ML-HSE06 gives a substitutional F impurity at the O site (F_O) in PtZnBa3O6 (R-3c) (remark: further charges may be stable) a (0/−) acceptor level above the valence band of 2.4 eV.
ML-r²SCAN+rVV10 with HSE06 band edges gives a substitutional Nb impurity at the Th site (Nb_Th) in ThNI (P4/nmm) (remark: further charges may be stable) a (0/−) acceptor level above the valence band of 3.3 eV.
ML-r²SCAN+rVV10 with HSE06 band edges gives a vacant Ba site (Va_Ba) in BaS2 (P21/c) (remark: further charges may be stable) a (0/−) acceptor level above the valence band of 0.6 eV.
ML-HSE06 predicts that a Na-on-In antisite defect (Na_In) in AlInNa2Se4 (I-4) (remark: further charges may be stable) has a (0/−) acceptor level above the valence band of 0.8 eV.